These calculated values have been blurred a little, so none is exact

We ran approximate DFT-HSE06 on the $\mathrm{Zn_{Al}}$-$\mathrm{C_{Al}}$ associate in α-alumina (R$\bar{3}$c) and found that its complex binding energy for $\mathrm{C_{Al}}^{+2}$ + $\mathrm{Zn_{Al}}^{0}$ -> ($\mathrm{C_{Al}}$–$\mathrm{Zn_{Al}}$)$^{+2}$ (positive = bound) is 0.81 eV.
We ran approximate DFT-HSE06 on the $\mathrm{W_{Hf}}$-$\mathrm{Ca_{Hf}}$ associate in monoclinic hafnium oxide and found that its (-1/0) acceptor level above the valence band is 3.27 eV.
We ran approximate DFT-HSE06 on the $\mathrm{Ga_{Si}}$-$\mathrm{As_{Si}}$ associate in 4H-silicon carbide and found that its complex binding energy for Fermi level at the valence band maximum (positive = bound) is 0.28 eV.
When the $\mathrm{Si_{C}}$-$\mathrm{P_{C}}$ associate in diamond (carbon) is calculated with approximate DFT-HSE06 (remark: the host may rearrange around P_C–Si_C(-3)), the (-3/-1) transition level above the valence band is 5.18 eV.
We ran approximate DFT-HSE06 on Cl on S's site in 2H-MoS2 (P63/mmc) and found that its (0/+1) donor level below the conduction band is 0.11 eV.
When the $\mathrm{Mg_{Hf}}$-$\mathrm{Al_{Hf}}$ associate in ordered Hf$_{0.5}$Zr$_{0.5}$O$_2$ (Pc) (an ordered alloy) is calculated with approximate DFT-HSE06 (remark: the host may rearrange around Al_Hf–Mg_Hf(+1); a lower state of Al_Hf–Mg_Hf(+1) may be missing; the host may rearrange around Al_Hf–Mg_Hf(0)), the (0/+1) donor level below the conduction band is 5.49 eV.
We ran approximate DFT-HSE06 on the $\mathrm{N_{i}}$-$\mathrm{B_{Al}}$ associate in AlN (aluminum nitride) and found that its (+2/+3) triple donor level above the valence band is -0.06 eV.
When the $\mathrm{Mn_{Ga}}$-$\mathrm{F_{N}}$ associate in GaN (gallium nitride) is calculated with approximate DFT-HSE06, the (-1/+1) transition level above the valence band is 3.36 eV.
We ran approximate DFT-HSE06 on Be on B's site next to Be on B's site in BN (F-43m) (remark: a level of Be_B–Be_B(0) may be missing) and found that its complex binding energy for $\mathrm{Be_{B}}^{-1}$ + $\mathrm{Be_{B}}^{-1}$ + 2 h⁺ -> ($\mathrm{Be_{B}}$–$\mathrm{Be_{B}}$)$^{0}$ (positive = bound) is 0.98 eV.
When the $\mathrm{Zn_{Ga}}$-$\mathrm{Ga_{Zn}}$ associate in InGaZnO$_4$ (IGZO) (P2/m) (an ordered alloy) is calculated with approximate DFT-HSE06, the complex binding energy for neutral defects (positive = bound) is 2.9 eV.
We ran approximate DFT-HSE06 on the $\mathrm{N_{O}}$-$\mathrm{Al_{Si}}$ associate in sinoite (disilicon dinitride oxide) and found that its complex binding energy for $\mathrm{Al_{Si}}^{-1}$ + $\mathrm{N_{O}}^{0}$ -> ($\mathrm{Al_{Si}}$–$\mathrm{N_{O}}$)$^{-1}$ (positive = bound) is -0.4 eV.
When the $\mathrm{F_{i}}$-$\mathrm{Si_{Zr}}$ associate in baddeleyite (zirconia) is calculated with approximate DFT-HSE06 (remark: Si_Zr–F_i(+1) can rearrange into a lower defect; the host may rearrange around Si_Zr–F_i(0); Si_Zr–F_i can rearrange into a lower defect; the host may rearrange around Si_Zr–F_i(+1)), the (0/+1) donor level above the valence band is 0.73 eV.